Estimates, from a fitted model

For each compound: ML-estimated high-frequency permittivity; ML-estimated formation enthalpy per atom [eV/atom]; ML-estimated volume per atom [Å³]; ML-estimated Youngs modulus [gigapascals]
Na2PdI6O18 = 3.97 -0.58 15.0 42.7
CsAl7O11 = 2.77 -3.4 11.7 183
Na2MnTe2 = 5.2 -0.9 30 26.3
Eu2B4Se13 [P21/c] = 7.0 -0.66 23 33.8
Pt2Cu2BaO7 = 6.3 -1.2 13.0 100